Surrogate-model predictions

crystal & functional & remark & work of separation W_sep [J m-2] \\
\hline
cubic Ag(111)/cubic CsAu(100) interface & ML-r2SCAN+rVV10 & this method failed a lab check: work of separation & 1 \\
Pnma BaCu2S2(101) on P-3m1 Pr2O3(01-11) & ML-r2SCAN+rVV10 & - & 1.2 \\
P63/mmc InGaO3(0001) on Fm-3m K2SiF6(111) & ML-r2SCAN+rVV10 & - & 0.2 \\
cubic ErSb(100)/cubic InTe(100) interface & ML-r2SCAN+rVV10 & - & 1 \\
tetragonal VNi3(001)/tetragonal MgF2(100) interface & ML-r2SCAN+rVV10 & this method failed a lab check: work of separation & 0.7 \\
Au(001) on V-ended SrVO3(001) (cubic perovskite structure) & ML-r2SCAN+rVV10 & this method has passed no lab check, and failed one on pairs that react & 1 \\
I4/mcm Mo5Si3(101) on I-42d CdSnAs2(110) & ML-r2SCAN+rVV10 & this method failed a lab check: work of separation & 2.1 \\
Pnma Ni2Si(001) on R-3 MnTiO3(01-12) & ML-r2SCAN+rVV10 & this method failed a lab check: work of separation & 1.8 \\
I41/amd Mo2N(101) on Fm-3m Na2S(110) & ML-r2SCAN+rVV10 & this method failed a lab check: work of separation & 1.5 \\
Pm-3n V3Si(111) on P6/mmm BaAg5(0001) & ML-r2SCAN+rVV10 & - & 2.6 \\
interface between Be(0001) and V-ended V3Si(111) (A15 structure) & ML-r2SCAN+rVV10 & this method has passed no lab check, and failed one on pairs that react & 3.9 \\
rhombohedral RbLaO2(0001)/cubic Si(100) interface & ML-r2SCAN+rVV10 & - & 0.6 \\
cubic Li3Sb(111)/tetragonal MgH2(101) interface & ML-r2SCAN+rVV10 & - & 0.6 \\
tetragonal W2B(211)/hexagonal YGa2(0001) interface & ML-r2SCAN+rVV10 & - & 3.2 \\
tetragonal Sr2Nb5O9(001)/rhombohedral Ba2NF(10-14) interface & ML-r2SCAN+rVV10 & this method failed a lab check: work of separation & 2.4 \\
cubic MgCu2(100)/rhombohedral PtTe(0001) interface & ML-r2SCAN+rVV10 & - & 1.4 \\
R-3m PdCoO2(01-15) on Pa-3 PdAs2(111) & ML-r2SCAN+rVV10 & - & 2.5 \\
cubic Rh2P(111)/tetragonal SrGa4(101) interface & ML-r2SCAN+rVV10 & - & 2.3 \\
hexagonal ScB2(11-20)/tetragonal TaTe4(100) interface & ML-r2SCAN+rVV10 & - & 1.3 \\
hexagonal TaSi2(0001)/rhombohedral KYS2(0001) interface & ML-r2SCAN+rVV10 & this method failed a lab check: work of separation & 0.3 \\
GaSe(0001) [P-6m2]/rhombohedral BiI3(0001) interface & ML-r2SCAN+rVV10 & - & 0.2 \\
hexagonal NbSe2(0001)/cubic Co2MnGa(100) interface & ML-r2SCAN+rVV10 & - & 1.8 \\
cubic PrHg(100)/rhombohedral Ca2AsI(10-11) interface & ML-r2SCAN+rVV10 & this method failed a lab check: work of separation & 1.1 \\
monoclinic TaSb2(10-1)/orthorhombic BaAg2(011) interface & ML-r2SCAN+rVV10 & - & 1.2 \\
F-43m CdS(110) on P4/nmm LaCuOS(102) & ML-r2SCAN+rVV10 & - & 0.8 \\
tetragonal TbVO4(110)/trigonal Mg3Nb6O11(0001) interface & ML-r2SCAN+rVV10 & - & 1.6 \\
cubic BaS(100)/tetragonal PbClF(001) interface & ML-r2SCAN+rVV10 & - & 0.3 \\
hexagonal La(0001)/cubic ErMg(110) interface & ML-r2SCAN+rVV10 & - & 1.9 \\
monoclinic LiTa3O8(110)/cubic CuI(110) interface & ML-r2SCAN+rVV10 & - & 0.3 \\
tetragonal TiSb2(110)/orthorhombic SnWO4(010) interface & ML-r2SCAN+rVV10 & this method failed a lab check: work of separation & 0.6 \\
tetragonal CoSn2(101)/monoclinic Cu6Sn5(110) interface & ML-r2SCAN+rVV10 & - & 1.5 \\
tetragonal Pt2Si(112)/cubic SrTl(110) interface & ML-r2SCAN+rVV10 & - & 2.7 \\